Learned estimates of DFT results for known or invented materials

ML-DFT-r2SCAN gives Ba$_2$MgZn$_5$ (P1) a shear modulus of 12.1 GPa.